## orthorhombic Al₆Zn₆La(114) slab [#71]
an ML model of the study of adsorption in HSE06 (starting from r2SCAN's structures) results
HSE06 ΔE_ads(H): -0.2 eV

## Si₀.₆₇Ta₀.₂₅Al₀.₀₈O₁.₁₃₁N₀.₆₃₆ glass
ML-r²SCAN results
remark: a learned potential made the glass
formation energy E_f: -2.2 eV/atom

## Co(0001) on KTaO3(110) (cubic perovskite structure)
ML-r2SCAN+rVV10 with HSE06 band edges results
ΦBn: -0.3 eV

## monoclinic CdSiAsP [#9], lithium-for-cadmium substitution (LiCd)
ML-HSE06 results
remark: further charges may be stable
trap level Et − Ev (0/-1): 0.0 eV

## TaP4S6Cl5 [P-1]
ML-r2SCAN+rVV10 results
estimated Eg: 2.1 eV

## triclinic InTePb₆O₁₃ [#2], at a temperature of 300 K
ML-r²SCAN results
kL (no isotope scattering): 1.1 W m⁻¹ K⁻¹

## orthorhombic CdSr₂P₂ [#36], cadmium vacancy (V_Cd) diffusion, ion charge: 2, path: the easiest
ML-HSE06 on a learned potential's paths results
migration energy ΔEm: 1.2 eV

## rhombohedral ZnNbLi₂BO₆(2-1-13) slab [#146], from the bulk band edges
ML-HSE06 results
ionization potential (IP): 8.0 eV